monolayer BiOCl on Pd(100) by ML-r2SCAN+rVV10 with HSE06 band edges (remark: this method failed a lab check) => n-type SBH 0.01 eV
SnO monolayer/Pt3Sn(111) by ML-r2SCAN+rVV10 with HSE06 band edges (remark: this method failed a lab check) => n-type SBH 1.53 eV